Surrogate-model predictions for possibly hypothetical materials:

When Te substituting for Sb (Te_Sb) in Ba₂GeSb₄S₁₀ [P4₂/mbc] is calculated with ML-HSE06 (remark: further charges may be stable), the (0/-) thermodynamic transition level above the valence band edge is 1.21 eV. We ran ML-r2SCAN with HSE06 band edges on N vacancy in LiZr2N3 [Cmc21] (remark: further charges may be stable) and found that its (0/-) thermodynamic transition level above the valence band edge is 2.66 eV. When In substituting for Ge (In_Ge) in SrGeTeO₆ [P312] is calculated with ML-HSE06 (remark: further charges may be stable), the (0/-) thermodynamic transition level above the valence band edge is 1.21 eV. We ran ML-r2SCAN with HSE06 band edges on a F monovacancy (V_F) in calcium silver palladium fluoride CaAg₂PdF₆ [C2/m] (remark: further charges may be stable) and found that its (0/-) thermodynamic transition level above the valence band edge is 2.52 eV. We ran ML-HSE06 on Ca substituting for Rb (Ca_Rb) in rubidium chromium oxide RbCrO₂ [P6₃/mmc] (remark: further charges may be stable) and found that its (0/-) thermodynamic transition level above the valence band edge is 3.78 eV. We ran ML-HSE06 on N substituting for O (N_O) in Sn(SeO₃)₂ [P2₁/c] (remark: further charges may be stable) and found that its (0/-) thermodynamic transition level above the valence band edge is 2.28 eV. We ran ML-r2SCAN with HSE06 band edges on a La monovacancy (V_La) in La₃GaPo₂O₄ [Cmc2₁] (remark: further charges may be stable) and found that its (0/-) thermodynamic transition level above the valence band edge is 0.01 eV. When F substituting for O (F_O) in GaPO₄ [P3₁21] is calculated with ML-r2SCAN with HSE06 band edges (remark: further charges may be stable), the (0/-) thermodynamic transition level above the valence band edge is 4.60 eV. We ran ML-r2SCAN with HSE06 band edges on Ga on La's site in LaZnPO [P4/nmm] (remark: further charges may be stable) and found that its (0/-) thermodynamic transition level above the valence band edge is 0.93 eV. When interstitial N (Nᵢ) in C₁₂H₁₉NNiSi [P-1] is calculated with ML-HSE06 (remark: further charges may be stable), the (0/-) thermodynamic transition level above the valence band edge is 2.65 eV. When Au substituting for Sc (Au_Sc) in bismuth scandium oxide BiScO₃ [P2₁/m] is calculated with ML-HSE06 (remark: further charges may be stable), the (0/-) thermodynamic transition level above the valence band edge is 1.24 eV. We ran ML-HSE06 on B on O's site in TbTaO4 [C2/c] (remark: further charges may be stable; 4f levels left out) and found that its (0/-) thermodynamic transition level above the valence band edge is 3.52 eV. We ran ML-DD-RSH-CAM on N on O's site in NaAsTeO6 [P-31c] (remark: further charges may be stable) and found that its (0/-) thermodynamic transition level above the valence band edge is 4.80 eV. We ran ML-HSE06 on Al substituting for Si (Al_Si) in BaSiF₆ [R-3m] (remark: further charges may be stable) and found that its (0/-) thermodynamic transition level above the valence band edge is 1.40 eV. We ran ML-HSE06 on Nb substituting for Hf (Nb_Hf) in Hf₃GeO₈ [P-43m] (remark: further charges may be stable) and found that its (0/-) thermodynamic transition level above the valence band edge is 4.78 eV. When interstitial O in In2Si2O7 [C2/c] is calculated with ML-r2SCAN with HSE06 band edges (remark: further charges may be stable), the (0/-) thermodynamic transition level above the valence band edge is 2.85 eV.